We used a machine-learned model to estimate what the named method would give for every value below; these are not calculations or measurements. Some random noise has been added.

If surrogate DFT (r2SCAN) is used for aluminum on a host lattice site at the plane of contact between YTe and Si(111) (remark: an idealized interface), the resulting bulk-to-interface segregation energy is -1.0 eV.
For a defect pair of Na incorporated on the Ge sublattice and Bi incorporated on the Si sublattice in zincblende SiGe (ordered alloy), the Eb (neutral pair from neutral constituents, isolated defects minus complex) at the surrogate hybrid DFT (HSE06) level of theory is 2.2 eV.
[surrogate hybrid DFT (HSE06)] The binding energy Eb (neutral defects, energy cost of separating the pair) for Mn(W)–Sb(W) in 2H-tungsten(IV) selenide (#194) is about 0.65 eV.
The surrogate r2SCAN+rVV10 functional places the impurity-modified work of separation for Ag(001) on wurtzite-structured ZnO(101̄0) with fluorine impurities at 3.0e14 cm⁻² trapped beneath the film (remark: this method failed a lab check: a work of adhesion's change between two substrates) at 1.1 J/m2.
Note that the surrogate hybrid DFT (HSE06) pair binding energy (neutral defects, positive means attraction) for a nearest-neighbor B_i–Hf_i pair in zinc-blende AsB is about 1.7 eV.
For Nb(110) in contact with Zr-ended orthorhombic perovskite-structured CaZrO₃(010) across an interface containing oxygen at 2.3 atoms per nm² (remark: this method failed a lab check: a work of adhesion's change between two substrates), we find the surrogate r2SCAN+rVV10 relaxed film-substrate work of separation to be 2.0 J/m2.
Surrogate DFT (r2SCAN) solute segregation energy (energy with the dopant at its preferred interface site less that with it in the semiconductor) for nitrogen on a host lattice site at the plane of contact between Ni₂Si and Ge(111) (remark: an idealized interface): -1.3 eV.
Within surrogate hybrid DFT (HSE06), the E<sub>bind</sub> (neutral pair from neutral constituents, > 0 is attractive) for Fe on Si's site next to Nb on Si's site in diamond cubic Si (Fd-3m) comes to 2.3 eV.
Surrogate hybrid DFT (HSE06) puts the binding energy E<sub>b</sub> for neutral defects (positive if bound) for substitutional W on the Ge site paired with a Zr interstitial in zinc-blende Si<sub>0.5</sub>Ge<sub>0.5</sub> (ordered mixed crystal) at 2.3 eV.
For a defect pair of nickel at the germanium position and yttrium at the germanium position in zincblende Si0.5Ge0.5 (F-43m, alloy in an ordered configuration), the binding energy of the complex (neutral pair from neutral constituents, > 0 is attractive) at the surrogate hybrid DFT (HSE06) level of theory is 0.91 eV.
For reference, the surrogate hybrid DFT (HSE06) binding energy Eb for neutral defects (isolated defects minus complex) for N_S-Ru_Mo in 2H-molybdenum disulfide (P63/mmc) is 0.5 eV.
